Task: estimate the ML-r2SCAN with HSE06 band edges result for Si on Sb's site in Ba4Sb6O19 (I23) (in the growth that favours it most) (remark: further charges may be stable).
Answer: formation energy with Fermi level in mid gap 2.94 eV

Task: estimate the ML-r2SCAN+rVV10 result for non-crystalline Se-Te-As-P (24 at.% Te, 23 at.% As and 23 at.% P, balance Se) (remark: a learned potential made the glass).
Answer: formation energy 0.07 eV/atom